Properties predicted by machine learning for known or invented materials (not first-principles results).

Within ML-DFT (r2SCAN), Cu2Zr3O8 [C2/m] is found to have an elastic constant (C11) of 196 GPa.
Within ML-DFT (r2SCAN), triclinic Nb5Pd2Ta2 [P-1, No. 2] is found to have a width of hyperbolic range of 0.000 eV.